Surrogate-model predictions

- baddeleyite (ZrO2), In–Co defect pair (In_Zr–Co_i): ML-estimated HSE06 hybrid DFT binding energy (positive if they attract) (between neutral defects) 3.86 eV
- wurtzite ZnO, Ti–K defect pair (Ti_Zn–K_i): ML-predicted HSE06 hybrid DFT binding energy (positive if they attract) (Ti_Zn(+1) + K_i(+1) + e⁻ → Ti_Zn–K_i(+1)) -0.3 eV
- Si-I, Cl–Li defect pair (Cl_i–Li_i): ML-HSE06 hybrid DFT binding energy (positive if they attract) (Fermi level at mid-gap) -0.04 eV
- HfSiO4 (space group I4_1/amd), C–Si defect pair (C_Si–Si_Hf): estimated HSE06 hybrid DFT binding energy (positive if they attract) (C_Si(0) + Si_Hf(0) → C_Si–Si_Hf(0)) 0.73 eV
- 4H-SiC (space group P63mc), Be on Si's site next to Bi on C's site: ML-HSE06 hybrid DFT binding energy (positive if they attract) (Fermi level at the conduction band's bottom) 1.56 eV
- cubic Y2O3, Al–Li defect pair (Al_Y–Li_i): surrogate HSE06 hybrid DFT binding energy (positive if they attract) (between neutral defects) 0.87 eV
- diamond-cubic Ge (space group Fd-3m), N–Li defect pair (N_Ge–Li_i): ML-estimated HSE06 hybrid DFT binding energy (positive if they attract) (between neutral defects) 1.35 eV
- zinc blende GaAs (space group F-43m), F–Sn defect pair (F_As–Sn_Ga): surrogate HSE06 hybrid DFT binding energy (positive if they attract) (between neutral defects) 0.98 eV
- zinc blende GaP, Ca–Be defect pair (Ca_Ga–Be_i): ML-estimated HSE06 hybrid DFT binding energy (positive if they attract) (between neutral defects) 1.69 eV
- Cu2O (space group Pn-3m), Re on Cu's site next to Si on Cu's site: ML-estimated HSE06 hybrid DFT binding energy (positive if they attract) (Re_Cu(+1) + Si_Cu(0) → Re_Cu–Si_Cu(+1)) 0.61 eV
- wurtzite GaN, I–Co defect pair (I_N–Co_i): surrogate HSE06 hybrid DFT binding energy (positive if they attract) (Fermi level at mid-gap) -0.92 eV
- rutile GeO2, As–Mn defect pair (As_Ge–Mn_i): ML-predicted HSE06 hybrid DFT binding energy (positive if they attract) (As_Ge(+1) + Mn_i(+1) → As_Ge–Mn_i(+2)) -0.01 eV
- w-AlN, Cd–Sn defect pair (Cd_Al–Sn_Al): estimated HSE06 hybrid DFT binding energy (positive if they attract) (between neutral defects) 4.34 eV
- β-Ga2O3, Se–H defect pair (Se_O–H_i): ML-HSE06 hybrid DFT binding energy (positive if they attract) (between neutral defects) 0.04 eV
- monoclinic HfO2, Ta dopant on a Hf site next to vanadium at an interstitial site: ML-estimated HSE06 hybrid DFT binding energy (positive if they attract) (Fermi level at mid-gap) -0.37 eV
- InGaZnO4 (space group P2/m), Ag–B defect pair (Ag_In–B_In), long-range-ordered alloy: ML-HSE06 hybrid DFT binding energy (positive if they attract) (Ag_In(0) + B_In(0) → Ag_In–B_In(0)) 0.66 eV
- rutile SnO2, Cl–N defect pair (Cl_O–N_O): ML-predicted HSE06 hybrid DFT binding energy (positive if they attract) (between neutral defects) 1.14 eV
- molybdenite (MoS2) (space group P6_3/mmc), Al–Ti defect pair (Al_Mo–Ti_Mo): estimated HSE06 hybrid DFT binding energy (positive if they attract) (Al_Mo(-1) + Ti_Mo(-1) → Al_Mo–Ti_Mo(-2)) -0.04 eV
- α-Al2O3 (space group R-3c), La–Nb defect pair (La_Al–Nb_Al): estimated HSE06 hybrid DFT binding energy (positive if they attract) (La_Al(+1) + Nb_Al(+2) → La_Al–Nb_Al(+3)) -0.23 eV
- HfZrO4 (space group Pc), La–W defect pair (La_Zr–W_Zr), long-range-ordered alloy: ML-HSE06 hybrid DFT binding energy (positive if they attract) (between neutral defects) 3.12 eV
- cubic ZnS, Be–Si defect pair (Be_Zn–Si_Zn): ML-predicted HSE06 hybrid DFT binding energy (positive if they attract) (between neutral defects) 0.27 eV
- β-Si3N4 (space group P63/m), N on Si's site next to Te on N's site: ML-HSE06 hybrid DFT binding energy (positive if they attract) (N_Si(+1) + Te_N(+2) → N_Si–Te_N(+3)) 1.84 eV
- anatase (TiO2), C–Nb defect pair (C_O–Nb_Ti): estimated HSE06 hybrid DFT binding energy (positive if they attract) (C_O(-2) + Nb_Ti(+1) → C_O–Nb_Ti(-1)) 0.37 eV
- diamond (C), Cu–vacancy defect pair (Cu_C–v_C): ML-estimated HSE06 hybrid DFT binding energy (positive if they attract) (Cu_C(-1) + v_C(0) → Cu_C–v_C(-1)) 8.1 eV
- ZrSiO4 (space group I41/amd), Te on O's site next to interstitial N: surrogate HSE06 hybrid DFT binding energy (positive if they attract) (Te_O(0) + N_i(0) → Te_O–N_i(0)) 0.56 eV